SrInPbI7F4 (P3m1) was studied in ML-r2SCAN shifted to the HSE06 gap + SOC, where its zero-frequency electronic birefringence Δn(0) equals 0.55.